Machine-learning estimates for possibly hypothetical materials (not first-principles results)

film of ScAl3C3(0001) (P6_3/mmc) on ZnGa2O4(111) (Fd-3m); ML-r2SCAN+rVV10 with HSE06 band edges; valence offset (film less substrate): 4.01 eV
amorphous Zn50Al25Ga13Sn12 oxide; ML-r²SCAN (remark: a learned potential made the glass); static dielectric constant: 11.8
RbTmS2(10-14) (R-3m) covered by Pt2B(0001) (P6_3/mmc); ML-r2SCAN+rVV10 with HSE06 band edges (remark: this method failed a lab check; 4f levels left out); electron barrier: 1.08 eV
film of NaCl(100) (Fm-3m) on MgMoN2(10-12) (P6_3/mmc); ML-r2SCAN+rVV10 with HSE06 band edges; valence offset (film less substrate): -4.29 eV